The (010) surface of Ba8RhAu2 in C2/m was studied in an ML model of the study of adsorption in HSE06 (starting from r²SCAN's structures), where its HSE06 adsorption energy of S equals -2.94 eV.

Within ML-RPBE, the (0001) surface plane of AgCoZr2 in P63/mmc is found to have a DFT (RPBE) adsorption energy for N* of -2.21 eV.

Within ML-RPBE, the (001) surface plane of Au5Ir4 in I4/mmm is found to have a DFT (RPBE) adsorption energy for N* of 2.61 eV.

The (010) surface plane of As2OTi6 in C2/m was studied in ML-RPBE, where its DFT (RPBE) adsorption energy for H* equals -1.07 eV.

The (112) surface of WSn3 in I4/mmm was studied in ML-RPBE, where its DFT (RPBE) adsorption energy for H* equals -0.44 eV.

Within an ML model of the study of adsorption in HSE06+D4 (starting from r²SCAN's structures), the (001) surface plane of Al2AsLa5 in I4/mcm is found to have an energy change on hydrogen adsorption using the HSE06 hybrid functional with Grimme's D4 dispersion of -0.92 eV.

The (010) surface of Ti4CuPd2S7 in Pm was studied in ML-RPBE, where its DFT (RPBE) adsorption energy for C* equals 3.42 eV.

Within an ML model of the study of adsorption in HSE06+D4 (starting from r²SCAN's structures), the (11-20) surface of Th3As3Te in R3c is found to have an energy change on chlorine adsorption using the HSE06 hybrid functional with Grimme's D4 dispersion of -2.65 eV.

Within ML-BEEF-vdW, on RPBE's structures, the (210) surface plane of CCuTa4 in P213 is found to have a ΔE_CO* (BEEF-vdW) of -2.73 eV.

Within an ML model of the study of adsorption in HSE06+D4 (starting from r²SCAN's structures), the (101) surface plane of O4SiSn in P2 is found to have a NH3 adsorption energy (HSE06+D4) of -1.90 eV.

The (100) surface of BaPt2Ge in Pnma was studied in ML-RPBE, where its DFT (RPBE) adsorption energy for O* equals -0.12 eV.

Within an ML model of the study of adsorption in HSE06 (starting from r²SCAN's structures), the (010) surface plane of AuGaY2 in Amm2 is found to have a HSE06 adsorption energy of O of -2.49 eV.

Within an ML model of the study of adsorption in HSE06 (starting from r²SCAN's structures), the (011) surface plane of Ge2O7W in C2221 is found to have a HSE06 adsorption energy of OH of 1.51 eV.

The (11-23) surface plane of C15H20O4S in P31m was studied in an ML model of the study of adsorption in HSE06 (starting from r²SCAN's structures), where its HSE06 adsorption energy of F equals 0.90 eV.

The (110) surface plane of Se4Ti5 in I4/m was studied in an ML model of the study of adsorption in HSE06+D4 (starting from r²SCAN's structures), where its energy change on sulfur adsorption using the HSE06 hybrid functional with Grimme's D4 dispersion equals -1.47 eV.

Within ML-RPBE, the (10-2) surface of W2SeS3O18 in P2 is found to have a DFT (RPBE) adsorption energy for Cl* of 1.02 eV.

Within ML-RPBE, the (010) surface of Cu5TeSe4 in Cm is found to have a DFT (RPBE) adsorption energy for H* of -0.03 eV.

Within ML-RPBE, the (100) surface plane of N4ScTa3 in Pm-3m is found to have a CO adsorption energy (RPBE) of -1.25 eV.

The (031) surface plane of As4MgZn in F222 was studied in an ML model of the study of adsorption in HSE06+D4 (starting from r²SCAN's structures), where its energy change on sulfur adsorption using the HSE06 hybrid functional with Grimme's D4 dispersion equals -0.65 eV.

The (001) surface plane of Hf7S12Zn35 in C2/m was studied in ML-RPBE, where its DFT (RPBE) adsorption energy for S* equals -0.52 eV.

Within ML-RPBE, the (-111) surface plane of Al3Au6La in P1 is found to have a DFT (RPBE) adsorption energy for H* of -0.06 eV.

The (101) surface of Pd7InP2 in I4/mmm was studied in ML-RPBE, where its DFT (RPBE) adsorption energy for H* equals -0.13 eV.

The (001) surface plane of Ag2CdGeS2Te2 in C2 was studied in ML-RPBE, where its DFT (RPBE) adsorption energy for N* equals 2.06 eV.

Within ML-r2SCAN, the (310) surface plane of BLa5Se4 in I4/m is found to have a r²SCAN ΔE_ads(H) of -0.61 eV.